# ML estimates (not first-principles results)

Task: estimate the ML-r2SCAN+rVV10, against HSE06's band edges result for substitutional Ge on the Sb site in Sr5Sb2O2 (#46).
Answer: deepest defect level measured from the nearest band edge 0.7 eV

Q: What does ML-r2SCAN, against HSE06's band edges give for substitutional Pd on the Ag site in AgScO2 (#166)?
A: The deepest defect level measured from the nearest band edge is 1.3 eV.

Q: What does ML-r2SCAN, against HSE06's band edges give for the Br interstitial in CdZn3Se4 (#215)?
A: The deepest defect level measured from the nearest band edge is 0.7 eV.

Q: What does ML-r2SCAN+rVV10, against HSE06's band edges give for interstitial Al in Mg2CdTe3 (Cc)?
A: The deepest defect level measured from the nearest band edge is 1.0 eV.

Task: estimate the ML-r2SCAN, against HSE06's band edges result for the H interstitial in LaYAl2O6 (#31).
Answer: deepest defect level measured from the nearest band edge 2.2 eV

Task: estimate the ML-r2SCAN, against HSE06's band edges result for substitutional Zr on the Ta site in LiTaO3 (#161).
Answer: deepest defect level measured from the nearest band edge 1.0 eV

Task: estimate the ML-r2SCAN, against HSE06's band edges result for interstitial Li in GaN (P63mc).
Answer: deepest defect level measured from the nearest band edge 0.20 eV

Task: estimate the ML-r2SCAN+rVV10, against HSE06's band edges result for substitutional Hf on the Sc site in ScAsO4 (#141).
Answer: deepest defect level measured from the nearest band edge 1.2 eV

Q: What does ML-r2SCAN+rVV10, against HSE06's band edges give for the Ru interstitial in Ge4TeSe3 (#160)?
A: The deepest defect level measured from the nearest band edge is 0.13 eV.

Task: estimate the ML-r2SCAN+rVV10, against HSE06's band edges result for substitutional Bi on the S site in LiSrCd2ZnAlS6 (#1).
Answer: deepest defect level measured from the nearest band edge 1.5 eV

Q: What does ML-r2SCAN, against HSE06's band edges give for interstitial H in Zn2Be3Se5 (Cmc21)?
A: The deepest defect level measured from the nearest band edge is 1.3 eV.

Task: estimate the ML-r2SCAN, against HSE06's band edges result for substitutional Na on the Ca site in CaS (#225).
Answer: deepest defect level measured from the nearest band edge 0.42 eV

Q: What does ML-r2SCAN+rVV10, against HSE06's band edges give for substitutional Zn on the Al site in Al2Te2Se (#44)?
A: The deepest defect level measured from the nearest band edge is 0.6 eV.

Task: estimate the ML-r2SCAN, against HSE06's band edges result for Bi on O's site in AsIO5 (Cc).
Answer: deepest defect level measured from the nearest band edge 1.7 eV

Q: What does ML-r2SCAN+rVV10, against HSE06's band edges give for interstitial H in Na7Ag2As3 (P63cm)?
A: The deepest defect level measured from the nearest band edge is 0.21 eV.

Q: What does ML-r2SCAN+rVV10, against HSE06's band edges give for substitutional Al on the Ge site in GeS (#62)?
A: The deepest defect level measured from the nearest band edge is 0.6 eV.

Task: estimate the ML-r2SCAN, against HSE06's band edges result for the H interstitial in Hf2ON2 (#1).
Answer: deepest defect level measured from the nearest band edge 0.7 eV

Task: estimate the ML-r2SCAN, against HSE06's band edges result for substitutional As on the Ti site in Ti2(CN2)N2 (#164).
Answer: deepest defect level measured from the nearest band edge 0.7 eV

Q: What does ML-r2SCAN+rVV10, against HSE06's band edges give for substitutional Sb on the Se site in Sc2GeSe4 (#227)?
A: The deepest defect level measured from the nearest band edge is 0.26 eV.

Q: What does ML-r2SCAN+rVV10, against HSE06's band edges give for interstitial Mg in Ba3ScSb3 (P21/c)?
A: The deepest defect level measured from the nearest band edge is 0.49 eV.

Q: What does ML-r2SCAN+rVV10, against HSE06's band edges give for the Ga interstitial in BaDyCuTe3 (#63) (remark: 4f levels left out)?
A: The deepest defect level measured from the nearest band edge is 0.34 eV.

Task: estimate the ML-r2SCAN, against HSE06's band edges result for As on F's site in MgF2 (Pa-3).
Answer: deepest defect level measured from the nearest band edge 4.0 eV

Q: What does ML-r2SCAN, against HSE06's band edges give for substitutional Bi on the Se site in BaCu2GeSe4 (#152)?
A: The deepest defect level measured from the nearest band edge is 0.7 eV.

Task: estimate the ML-r2SCAN+rVV10, against HSE06's band edges result for In on Si's site in SiS2 (P-3m1).
Answer: deepest defect level measured from the nearest band edge 0.5 eV